Machine-learning estimates for possibly hypothetical materials (not calculations)

[ML-r2SCAN+rVV10 shifted to the HSE06 gap] tetragonal W6Se9S2O in P-421m: refractive index along the c axis at 589 nm = 3.21
[ML-r2SCAN shifted to the HSE06 gap] monoclinic Nd3Sb10Te28P5S14 in P21/m: refractive index along the c axis at 589 nm = 4.30
[ML-r2SCAN+U shifted to the HSE06 gap] Bi2MgMnO6 in R3: refractive index along the c axis at 589 nm = 2.56
[ML-r2SCAN shifted to the HSE06 gap] tetragonal RbSc5S8 in I-4: refractive index along the c axis at 589 nm = 2.84
[ML-r2SCAN+rVV10 shifted to the HSE06 gap] monoclinic CsLiThSe3 in C2/m: refractive index along the c axis at 589 nm = 2.39
[ML-r2SCAN shifted to the HSE06 gap] orthorhombic Cu2BiIrS4 in Pnma: refractive index along the c axis at 589 nm = 4.42
[ML-r2SCAN+rVV10 shifted to the HSE06 gap] orthorhombic Rb4InGa3Br12Cl4 in Pbcn: refractive index along the c axis at 589 nm = 1.82
[ML-r2SCAN shifted to the HSE06 gap] rhombohedral Li2CdSiSe4 in R32: refractive index along the c axis at 589 nm = 2.37
[ML-r2SCAN+U shifted to the HSE06 gap] KV2LaBr6 in R3: refractive index along the c axis at 589 nm = 1.93
[ML-r2SCAN shifted to the HSE06 gap] Fr2SrPaSbO7 in P-31m: refractive index along the c axis at 589 nm = 1.94
[ML-r2SCAN shifted to the HSE06 gap + spin-orbit coupling] tetragonal Rb2HgSnTe4 in I-42m: refractive index along the c axis at 589 nm = 3.74
[ML-r2SCAN+rVV10 shifted to the HSE06 gap] orthorhombic Rb3IF2 in Immm: refractive index along the c axis at 589 nm = 1.62
[ML-r2SCAN+rVV10 shifted to the HSE06 gap] orthorhombic Rb2SeOF4 in Cmcm: refractive index along the c axis at 589 nm = 1.56
[ML-r2SCAN+rVV10 shifted to the HSE06 gap] rhombohedral NaYS2 (sodium yttrium sulfide) in R-3m: refractive index along the c axis at 589 nm = 2.21
[ML-r2SCAN+U shifted to the HSE06 gap] rhombohedral Ni5ZrO4(AlO3)2 in R3m: refractive index along the c axis at 589 nm = 2.01
[ML-r2SCAN shifted to the HSE06 gap] orthorhombic CdAu2GeS4 in Pna21: refractive index along the c axis at 589 nm = 2.78
[ML-r2SCAN shifted to the HSE06 gap] Na2AlGaGe2O8 in C2: refractive index along the c axis at 589 nm = 1.69
[ML-r2SCAN+rVV10 shifted to the HSE06 gap] tetragonal Pr2O2IBr in I4/m: refractive index along the c axis at 589 nm = 2.10
[ML-r2SCAN+rVV10 shifted to the HSE06 gap] monoclinic C14H8I2 in C2/c: refractive index along the c axis at 589 nm = 2.14
[ML-r2SCAN+rVV10 shifted to the HSE06 gap] tetragonal LiLa2AgTe4 in P-4: refractive index along the c axis at 589 nm = 3.46
[ML-r2SCAN shifted to the HSE06 gap] orthorhombic Ba6Co(CN2)2N3 in P21212: refractive index along the c axis at 589 nm = 2.64
[ML-r2SCAN+U shifted to the HSE06 gap] hexagonal Mn3MoO8 in P63mc: refractive index along the c axis at 589 nm = 2.75
[ML-r2SCAN shifted to the HSE06 gap + spin-orbit coupling] orthorhombic Rb2NaI3 in Immm: refractive index along the c axis at 589 nm = 1.79
[ML-r2SCAN+rVV10 shifted to the HSE06 gap] YBi3Te4I4 in P21: refractive index along the c axis at 589 nm = 3.74
[ML-r2SCAN+rVV10 shifted to the HSE06 gap] Fr3Sr3AlAs4 in P63mc: refractive index along the c axis at 589 nm = 3.20
[ML-r2SCAN+U shifted to the HSE06 gap] trigonal CaNiTeO6 in P312: refractive index along the c axis at 589 nm = 2.15
[ML-r2SCAN shifted to the HSE06 gap] SrPbU2O8 in R-3m: refractive index along the c axis at 589 nm = 2.44
[ML-r2SCAN+rVV10 shifted to the HSE06 gap] Ba2OClF in P63mc: refractive index along the c axis at 589 nm = 1.74
[ML-r2SCAN+rVV10 shifted to the HSE06 gap] tetragonal Cs2CuCl5 in I4mm: refractive index along the c axis at 589 nm = 1.46
[ML-r2SCAN shifted to the HSE06 gap] monoclinic PbSrPdO3 in C2/m: refractive index along the c axis at 589 nm = 2.70
[ML-r2SCAN shifted to the HSE06 gap] trigonal Li3LuN2 in P-3m1: refractive index along the c axis at 589 nm = 2.51